Formula & Space group & Theory & ε$_s$ \\
\hline
NiMg$_2$Te$_3$ & Pa-3, cubic & ML-r²SCAN & 16.5 \\
MnBiCsSe$_3$ & Cmcm, orthorhombic & ML-r2SCAN+rVV10 and HSE06 & 21.6 \\
YCuBaSe$_3$ & P6$_3$/m, hexagonal & ML-HSE & 13.2 \\
AsSe & P2$_1$/c, monoclinic & ML-r2SCAN and r2SCAN+rVV10 & 9.1 \\
K2Zn2Ge8O19 & C2 & ML-r²SCAN & 9.0 \\
Ga$_2$Ba$_7$Si$_4$As$_{10}$ & P-3m1, trigonal & ML-r2SCAN and r2SCAN+rVV10 & 16.7 \\
Al$_2$ZnO$_4$ & Fd-3m, cubic & ML-r²SCAN & 8.7 \\
BaCe2ZnN4 & Cmcm & ML-HSEsol & 38.4 \\
AgCuSr$_2$As$_2$ & P-6m2, hexagonal & ML-r2SCANh & 18.8 \\
Nb$_8$FeMn$_3$O$_{24}$ & P2, monoclinic & ML-r2SCAN+U and HSE06 & 24.5 \\
SnCaO$_3$ & Pm-3m, cubic & ML-r²SCAN & 45.1 \\
SrNb2O6 & Amm2 & ML-r²SCAN & 91 \\
SbPoCl & P6$_3$mc, hexagonal & ML-r2SCAN and r2SCAN+rVV10 & 38.6 \\
CaLi$_2$I$_4$ & P4$_1$22, tetragonal & ML-r²SCAN & 8.4 \\
Cu$_2$MnK$_6$C$_6$O$_{18}$ & P-1, triclinic & ML-r2SCAN+U and HSE06 & 6.32 \\
AgCrRb$_4$O$_6$ & Pmm2, orthorhombic & ML-r2SCAN and r2SCAN+rVV10 & 7.4 \\
Nb$_3$Cs$_3$TeO$_{12}$ & R3, rhombohedral & ML-r²SCAN & 25.3 \\
VCoO$_3$ & P-1, triclinic & ML-r2SCAN+U and HSE06 & 17.6 \\
HgZnSi2As4 & I-4 & ML-r²SCAN & 15.6 \\
AgIn$_{13}$Sb$_4$S$_{26}$ & C2, monoclinic & ML-r2SCAN+rVV10 and PBEsol+U & 21.4 \\
BeRbAsO$_4$ & Pna2$_1$, orthorhombic & ML-r²SCAN & 6.55 \\
Ba2BiCoO5 & P21 & ML-PBEsol+U & 20.5 \\
BaZrCuS3 & Cmcm & ML-r2SCANh & 22.1 \\
GdK$_2$CsO$_3$ & Pmmn, orthorhombic & ML-r²SCAN & 11.7 \\
Sr$_6$CaSnAl$_6$O$_{18}$ & R-3, rhombohedral & ML-r2SCANh & 11.5 \\
CaBiGa2O6 & R3 & ML-r2SCAN and HSE06 & 20.7 \\
Cu$_3$Y$_3$O$_8$ & P2$_1$, monoclinic & ML-r2SCAN+U, with HSE06's ε∞ & 15.1 \\
MgB$_2$S$_4$ & P4$_2$/m, tetragonal & ML-r2SCAN, with HSE06's ε∞ & 7.0 \\
Be$_4$AlC$_2$HS & P6$_3$mc, hexagonal & ML-HSEsol & 11.7 \\
RhNa$_2$F$_6$ & P4$_2$/mnm, tetragonal & ML-r²SCAN & 4.88 \\
Y2CdHfO6 & P21/c & ML-r²SCAN & 26.0 \\
ScNaSi$_2$O$_6$ & C2/c, monoclinic & ML-r²SCAN & 8.6 \\